Predictions of a model fitted to DFT for known or invented materials.

Compound, Method, Remark, Work of separation W_sep [J/m2]
NiSi (001) [Pnma] covered by NbTe₄ (100) [P4/mcc], ML-r2SCAN+rVV10, this method failed a lab check, 1.14